Rough figures, taken from calculations and perturbed at random.

Approximate r²SCAN+rVV10 with HSE06 band edges | 1L-MoTeSe/1L-ZrS2 (remark: this method failed a lab check: barrier for holes) | hole barrier from the lower sheet into the upper | about -1.02 eV
The approximate r²SCAN+rVV10 with HSE06 band edges functional places the hole barrier from the lower sheet into the upper for 1L-BiOBr/1L-MoTe2 (remark: this method failed a lab check: barrier for holes) at about 3.22 eV.
Using approximate r²SCAN+rVV10 with HSE06 band edges, we find that the hole barrier from the lower sheet into the upper for GeI2 on PtSe2 (remark: this method failed a lab check: barrier for holes) is about 0.3 eV.
Question: For 1L-ZrNI/1L-BiTeI (remark: this method failed a lab check: barrier for holes), what is the hole barrier from the lower sheet into the upper in approximate r²SCAN+rVV10 with HSE06 band edges? Answer: about -1.25 eV.
Checked the approximate r²SCAN+rVV10 with HSE06 band edges hole barrier from the lower sheet into the upper for 1L-ZnPS3/1L-SnSb2Te4 (remark: this method failed a lab check: barrier for holes) and got about 2.00 eV.
Method: approximate r²SCAN+rVV10 with HSE06 band edges; property: hole barrier from the lower sheet into the upper; structure: 1L-MgBr2/1L-HfS2 (remark: this method failed a lab check: barrier for holes); value: about 1.61 eV.
For the hole barrier from the lower sheet into the upper of 1L-Bi2Te2S/1L-GeBi2Te4 (remark: this method failed a lab check: barrier for holes), approximate r²SCAN+rVV10 with HSE06 band edges yields 0.6 eV.
For a system consisting of 1L-CdPSe3/1L-WS2 (remark: this method failed a lab check: barrier for holes), the approximate r²SCAN+rVV10 with HSE06 band edges hole barrier from the lower sheet into the upper is 0.45 eV.
